Estimates, from a fitted model

For each compound: ML-estimated melting point [kelvin]; ML-estimated volume per atom [Å³]; ML-estimated bulk modulus [GPa]; ML-estimated Debye temperature [K]
MnCu (P4/mmm): 1350, 13.30, 100, 363
Ba7Sn10: 1214, 36.2, 33, 173
CoRh3: 1823, 13.24, 240, 451
Yb2ZrO5 (Pnma): 2594, 13.02, 150, 426
MnGaSbSe4: 1044, 26.1, 31, 190
AuI3: 504, 37.5, 13, 104
Pr2Ti2O7: 1980, 12.41, 170, 500
ZrCu2: 1314, 15.29, 120, 307
Y2Ru2Pt: 1750, 19.50, 140, 234
Cu2AuI7: 597, 33.9, 16, 126
Ni2SnO4: 2086, 10.77, 190, 494
GePBr5: 373, 33.5, 9, 129
Se3Pd2 (Cmc21): 917, 21.4, 40, 191
Nb3O7Br: 1610, 15.13, 80, 368
FeH3: 793, 5.73, 110, 734
Sr3AlP3 (Cmce): 1646, 26.6, 49, 310